TlHgInCl2 (space group P21/m, monoclinic); ML-r²SCAN+rVV10; effective mass of a hole (m*_h): 0.53 m_e